Approximate values from a learned model for known or invented materials (not calculations):

With ML-r²SCAN, we obtain for barium lutetium oxide (Ba$_3$Lu$_4$O$_9$) (R32, rhombohedral) an optical dielectric constant of 4.03.

Calculations on (NO)F·3HF (Cc) with ML-r²SCAN yield a r2SCAN electronic dielectric constant of 2.05.

With ML-r²SCAN, we obtain for K2BaPuF8 (I-4m2) an optical dielectric constant of 2.27.

With ML-r²SCAN, we obtain for Ba$_{14}$Nb$_6$Cu$_4$Mo$_3$O$_{42}$ (R3m, rhombohedral) a r2SCAN electronic dielectric constant of 5.09.

Calculations on Ba$_3$ScFeWO$_9$ (P-3m1, trigonal) with ML-HSE06, on the structure from r2SCAN yield an optical dielectric constant of 4.60.

With ML-PBEsol+U, we obtain for cobalt manganese oxide (Co$_6$MnO$_8$) (Fm-3m, cubic) an optical dielectric constant of 6.36.

With ML-HSE06, on the structure from r2SCAN, we obtain for HgAl$_4$As$_4$O (R3m, rhombohedral) a high-frequency dielectric constant (HSE06) of 7.94.

With ML-r²SCAN, we obtain for Al$_2$SeO$_6$ (P4$_2$/mnm, tetragonal) an optical dielectric constant of 3.82.

With ML-r²SCAN, we obtain for strontium beryllium tin oxide (SrBe$_4$SnO$_7$) (P6$_3$mc, hexagonal) an optical dielectric constant of 3.31.

Calculations on Ag$_2$BeSiTe$_2$S$_2$ (C2, monoclinic) with ML-r²SCAN yield a r2SCAN electronic dielectric constant of 7.41.

With ML-r²SCAN, we obtain for B2P2O7F2 (P-1) an optical dielectric constant of 2.29.

With ML-HSE06, we obtain for actinium bromide (AcBr$_3$) (P-31c, trigonal) an optical dielectric constant of 3.43.

Calculations on Y$_6$MgSi$_2$O$_{14}$ (P3, trigonal) with ML-HSE06 yield an optical dielectric constant of 3.46.

With ML-r2SCAN+U and HSE06, we obtain for lanthanum neodymium silver oxide (LaNd$_7$Ag$_8$O$_{16}$) (C2/m, monoclinic) an optical dielectric constant of 4.24.

With ML-HSE06, we obtain for strontium beryllium cadmium sulfide (SrBeCd$_2$S$_4$) (Pnnm, orthorhombic) an optical dielectric constant of 5.28.

Calculations on V$_5$Sn$_3$Ge$_2$F$_{25}$ (P31m, trigonal) with ML-HSE06, on the structure from r2SCAN+U yield an optical dielectric constant of 2.65.

Calculations on Bi2MnScO6 (C2/c) with ML-r²SCAN yield an optical dielectric constant of 6.08.

Calculations on zinc disulfide (ZnS$_2$) (R3m, rhombohedral) with ML-r2SCAN and r2SCAN+rVV10 yield an optical dielectric constant of 7.44.

With ML-r2SCAN+rVV10 and HSE06, we obtain for zinc rhodium tin oxide (ZnRh$_2$SnO$_6$) (P-3m1, trigonal) an optical dielectric constant of 5.41.

With ML-r²SCAN, we obtain for SeO3 (C2/m) a r2SCAN electronic dielectric constant of 2.96.

With ML-r2SCAN+U and HSE06, we obtain for Sr$_3$Ni(OH)$_6$Br$_2$ (R-3m, rhombohedral) an optical dielectric constant of 2.87.

With ML-HSE06, we obtain for Ba$_2$SrB$_6$H$_{24}$ (Cc, monoclinic) an optical dielectric constant of 2.61.

Calculations on francium lead mercury fluoride (Fr$_3$PbHg$_2$F$_9$) (P-3m1, trigonal) with ML-r²SCAN yield an optical dielectric constant of 3.13.

Calculations on Sr$_2$ScHO$_3$ (P4/nmm, tetragonal) with ML-r²SCAN yield an optical dielectric constant of 3.75.